Estimates for ideal, clean interfaces

| crystal | functional | remark | work of separation [J/m²] |
|---|---|---|---|
| Li2S(110) [Fm-3m]/AgAlS2(101) [I-42d] interface | surrogate r2SCAN+rVV10 | - | 0.59 |
| Ti(0001) on SnO2(101) (rutile structure) | surrogate r2SCAN+rVV10 | this method failed a lab check: a work of adhesion's change between two substrates | 7.14 |
| Re(0001) [P6_3/mmc]/Hf2Te(001) [C2/m] interface | surrogate r2SCAN+rVV10 | - | 2.44 |
| BaMg2Bi2(0001) [P-3m1]/CaCl2(100) [Pnnm] interface | surrogate r2SCAN+rVV10 | - | 0.38 |
| TbHg(100) [Pm-3m]/Lu(10-10) [P6_3/mmc] interface | surrogate r2SCAN+rVV10 | - | 2.44 |
| Pm-3m TmTl(111) on Pnma Ca2Sn(100) | surrogate r2SCAN+rVV10 | this method failed a lab check: work of separation | 1.47 |
| V(110)–Sn-terminated SrSnO3(010) interface | surrogate r2SCAN+rVV10 | this method failed a lab check: a work of adhesion's change between two substrates | 4.65 |
| PdSi(011) [Pnma]/TbAs(100) [Fm-3m] interface | surrogate r2SCAN+rVV10 | - | 1.43 |
| K(111) [Im-3m]/RbPrSe2(0001) [R-3m] interface | surrogate r2SCAN+rVV10 | this method failed a lab check: work of separation | 0.41 |
| LaZn5(0001) [P6/mmm]/Li2AgSb(110) [F-43m] interface | surrogate r2SCAN+rVV10 | this method failed a lab check: work of separation | 1.64 |
| PrPt2(100) [Fd-3m]/TiN(100) [Fm-3m] interface | surrogate r2SCAN+rVV10 | - | 1.8 |
| Hf(10-10) [P6_3/mmc]/PtAl(100) [P2_13] interface | surrogate r2SCAN+rVV10 | - | 3.58 |
| Y2C(0001) [R-3m]/CdP2(100) [Pna2_1] interface | surrogate r2SCAN+rVV10 | this method failed a lab check: work of separation | 1.78 |
| PtTe2(0001) [P-3m1]/ThNi2(0001) [P6/mmm] interface | surrogate r2SCAN+rVV10 | - | 2.33 |
| Ta2Ni(110) [I4/mcm]/Au(110) [Fm-3m] interface | surrogate r2SCAN+rVV10 | - | 4.34 |
| PbTiO3(100) [P4mm]/KLaO2(0001) [R-3m] interface | surrogate r2SCAN+rVV10 | - | 0.46 |
| RuAl(110)–Nb2O5(111) interface | surrogate r2SCAN+rVV10 | this method failed a lab check: a work of adhesion's change between two substrates | 1.45 |
| TbMg(100) [Pm-3m]/ZrN(100) [Fm-3m] interface | surrogate r2SCAN+rVV10 | - | 2.08 |
| TbHg(100) [Pm-3m]/Ca3Ti2O7(100) [Cmc2_1] interface | surrogate r2SCAN+rVV10 | this method failed a lab check: work of separation | 1.73 |
| Y(0001)–KCl(110) interface | surrogate r2SCAN+rVV10 | this method failed a lab check: a work of adhesion's change between two substrates | 0.7 |
| Na(100) [Im-3m]/NbSe2(0001) [P6_3/mmc] interface | surrogate r2SCAN+rVV10 | - | 1.35 |
| Sr(0001) [P6_3/mmc]/ZrIr3(111) [Pm-3m] interface | surrogate r2SCAN+rVV10 | - | 2.47 |
| GeO2(100) [P4_2/mnm]/CaTe(100) [Fm-3m] interface | surrogate r2SCAN+rVV10 | - | 0.79 |
| CrB(010) [Cmcm]/Pd13Te3(100) [Fd-3m] interface | surrogate r2SCAN+rVV10 | - | 3.86 |